Estimated by a model fitted to DFT

| Crystal | Theory | Remark | Ideal work of separation [J m-2] |
|---|---|---|---|
| LaPt2(111) with a LaH2(111) overlayer | ML-r2SCAN+rVV10 | - | 1.78 |
| InS(100) with a NaTmS2(10-14) overlayer | ML-r2SCAN+rVV10 | - | 0.42 |
| RbLuSe2(11-20) with a Sr2NI(0001) overlayer | ML-r2SCAN+rVV10 | - | 0.29 |
| TiGe2(111) with a HfRu(111) overlayer | ML-r2SCAN+rVV10 | - | 4.23 |
| KMgF3(100) with a SmRh(100) overlayer | ML-r2SCAN+rVV10 | this method failed a lab check: work of separation | 0.92 |
| Cu2WS4(001) with a FeRh(100) overlayer | ML-r2SCAN+rVV10 | this method failed a lab check: work of separation | 1.74 |
| Ti3B4(001) with a NbB2(10-11) overlayer | ML-r2SCAN+rVV10 | - | 3.74 |
| Sb2Te2Se(0001) with a NbIr(101) overlayer | ML-r2SCAN+rVV10 | this method failed a lab check: work of separation | 1.26 |
| CdZnTe2(001) [zincblende (100)] with a SrS(100) overlayer | ML-r2SCAN+rVV10 | - | 0.67 |
| Pt5Se4(001) with a DyH2(110) overlayer | ML-r2SCAN+rVV10 | - | 2.01 |
| ZrB2(10-11) with a CoSi2(110) overlayer | ML-r2SCAN+rVV10 | - | 3.66 |
| FeNi3(100) with a Mn2Au(110) overlayer | ML-r2SCAN+rVV10 | - | 3.87 |
| GeAsSe(001) with a BaPd(010) overlayer | ML-r2SCAN+rVV10 | this method failed a lab check: work of separation | 1.04 |
| rhombohedral Ga2O3(0001) with a MoP(10-11) overlayer | ML-r2SCAN+rVV10 | this method failed a lab check: work of separation | 1.53 |
| Pt(111) on CaTiO3(100) (orthorhombic perovskite structure) | ML-r2SCAN+rVV10 | this method failed a lab check: a work of adhesion's change between two substrates | 1.11 |
| ZnF2(110) with a BiF3(010) overlayer | ML-r2SCAN+rVV10 | - | 0.71 |